Machine-learning estimates, not calculations

The Li–H complex ($\mathrm{Li_{Ga}}$–$\mathrm{H_{i}}$) in 3C-gallium phosphide was studied in estimated HSE06 hybrid DFT, where its binding energy (positive if they attract) (between neutral defects) equals 2.84 eV.
The Be–Cl complex (BeGa–ClAs) in cubic gallium arsenide was studied in ML-predicted HSE06 hybrid DFT, where its binding energy (positive if they attract) (Fermi level at the valence band's top) equals 0.89 eV.
Within ML-HSE06 hybrid DFT, O on N's site next to Sn on Al's site in wurtzite AlN (P63mc) (remark: shallow levels aren't counted) is found to have a transition level above valence band (+2/0) of 3.08 eV.
The Si–Te complex (SiIn–TeO) in cubic indium oxide was studied in ML-estimated HSE06 hybrid DFT (remark: shallow levels aren't counted), where its transition level above valence band (+7/+5) equals 0.38 eV.